Predictions of a model fitted to DFT:

We ran ML-r²SCAN+rVV10 on TiSe2/1L-GeS and found that its unrelaxed separation energy per unit area is 0.32 J/m2.
We ran ML-r²SCAN with HSE06's shift on amorphous Hf-Zr-Ti-O (cation ratio Hf:Zr:Ti = 66:17:17) (remark: a learned potential made the glass; this method failed a lab check) and found that its estimated Tauc bandgap Eg is 4.37 eV.
We ran ML-r²SCAN on NaBiO2 (P63/mmc) and found that its total (electronic + ionic) dielectric constant is 33.4.
We ran ML-RPBE on KNaLaBiO5 (0 0 1) (P4/nmm) and found that its hydrogen adsorption energy calculated with the RPBE functional is -0.81 eV.
We ran ML-r²SCAN+rVV10 on amorphous Ge46Se47S7 (remark: a learned potential made the glass) and found that its volumetric mass density is 4.54 g cm⁻³.
When the Li-terminated LiAlO2(101)–Bi(0001) interface is calculated with ML-r²SCAN+rVV10 (remark: this method failed a lab check), the W_sep is 0.25 J/m2.
We ran ML-r²SCAN+U+rVV10 on K3Mn2Cl7 (I4/mmm) and found that its formation energy is -1.97 eV atom⁻¹.
We ran ML-r²SCAN on LiBe3BO5 (Pmn21) and found that its shear modulus of elasticity is 145 GPa.
When BiNiTe (1 0 0) (P213) is calculated with ML-r²SCAN+rVV10, the surface energy γ is 0.64 J/m2.
We ran ML-HSE06 + SOC on the GaP–In0.4375Al0.5625As0.1875P0.8125 heterointerface, strained to GaAs0.4375P0.5625 (001) (remark: this method failed a lab check) and found that its band offset CBM(In0.4375Al0.5625As0.1875P0.8125) − CBM(GaP) is -0.16 eV.
When LaZnPdSi2 (I-4m2) is calculated with ML-r²SCAN, the estimated band gap is 0.00 eV.
When ZnIn2O4 (Fd-3m) is calculated with ML-r²SCAN, the orientation-averaged linear expansion coefficient α(300 K) is 6.7 ×10⁻⁶ K⁻¹.
When the In0.9375Ga0.0625As0.3125P0.6875–In0.8125Al0.1875As0.9375Sb0.0625 heterointerface, strained to InP (001) is calculated with ML-HSE06 + SOC (remark: this method failed a lab check), the band offset CBM(In0.8125Al0.1875As0.9375Sb0.0625) − CBM(In0.9375Ga0.0625As0.3125P0.6875) is -0.07 eV.
When the F impurity in HCP Co at T = 600 K is calculated with ML-r²SCAN, the ΔG_seg at grain boundaries is -1.13 eV.
When Pb5Tc4ZrO15 (R3m) is calculated with ML-DD-RSH-CAM with spin-orbit coupling, the estimated band gap is 1.97 eV.
When CaYNi2 (R3m) is calculated with ML-HSE06, the estimated band gap is 0.00 eV.